Cu₂InBSe₄ (space group I-4), Sb_Se
functional: ML-DD-RSH-CAM
remark: further charges may be stable
acceptor ionization energy (-1/0): 1.18 eV